Approximate values from a learned model for possibly hypothetical materials

compound & symmetry & functional & plasma frequency ω$_p$ [eV] \\
\hline
RuZr$_2$Sb$_2$ & P2/m & ML-DFT-r2SCAN & 2.67 \\
Gd$_5$Nb$_6$O & C2/m & ML-DFT-r2SCAN & 2.49 \\
InPtSi$_2$ & P2/m & ML-DFT-r2SCAN & 5.13 \\
Ga$_4$Mg$_5$La$_5$ & Immm & ML-DFT-r2SCAN & 2.03 \\
Pt$_3$Ni$_5$ & P3m1 & ML-DFT-r2SCAN & 5.80 \\
Ti2ZnInPt8 & Cmcm & ML-DFT-r2SCAN & 3.08 \\
TiIrMnS$_4$ & Pmm2 & ML-DFT-r2SCAN & 1.32 \\
Hf$_{16}$Cu$_6$Si$_2$Os & P-6m2 & ML-DFT-r2SCAN & 2.14 \\
InZn$_2$Pd$_4$Sr & R-3m & ML-DFT-r2SCAN & 5.58 \\
Y2CuSe & Cmcm & ML-r²SCAN+rVV10 & 3.10 \\
RuRh$_2$La & R-3m & ML-DFT-r2SCAN & 3.13 \\
Al$_{20}$GaV$_2$ & Fd-3m & ML-DFT-r2SCAN & 2.74 \\